Neural-network predictions (not first-principles results).

According to ML-DFT-r2SCAN, monoclinic CaHgP₂Sr in C2/c (at 300 K) has an isotopically pure lattice thermal conductivity of 1.40 W/(m K).